Machine-learning estimates, not calculations

Q: What does ML-estimated HSE give for interstitial W diffusion in orthorhombic Si<sub>2</sub>N<sub>2</sub>O (1+ charge state)?
A: The migration barrier is 0.82 eV.